Estimates, from a fitted model

Columns: ML-estimated elastic constant C12 [gigapascals]; ML-estimated volume per atom [Å³]
MnAlPd2: 125 14.63
Pb3BaNb2Se9: 22.3 27.3
Pb3CoNb2S9: 29.6 21.7
Tm2O2(CS2): 53 16.74
Ge0.2Co0.8: 157 11.50
TbAgSn: 62 23.5
La23Ni7Pb4: 32.8 30.3
Mg0.1Nb0.9PbO3: 72 13.76
FBr: 7.5 21.9
Ti0.83V0.17 (Im-3m): 93 16.94
Ti0.53V0.47: 105 15.74
Ag3S: 63 18.15
Y4C3: 54 18.33
Er0.2Pr0.8: 23.9 33.3
SnH2: 9.4 16.87
As0.95P0.05S0.92: 6.4 25.6
Fe0.02Co0.98: 162 11.13
ErGa5Rh: 49.1 17.65
H3C2Cl5: 5.8 18.11
NaCl0.2Br0.8O3: 16.6 15.17
Cr2S (Fd-3m): 62 13.36
NiGaRu: 173 12.75
Na0.96K0.04I: 8.8 34.4
Sm2DyCo2H3O9: 98 10.31